- K2Co3Sb2 (C2/m): ML-r2SCAN meta-GGA imaginary part of the interband dielectric function at 5 eV 5.10
- Zr6C5As2 (R-3m): ML-r2SCAN meta-GGA imaginary part of the interband dielectric function at 5 eV 10.3
- CoGa2Mn3B4 (Cmme): ML-r2SCAN meta-GGA imaginary part of the interband dielectric function at 5 eV 10.8
- Ru2Fe6NbHf7 (Cm): ML-r2SCAN meta-GGA imaginary part of the interband dielectric function at 5 eV 11.0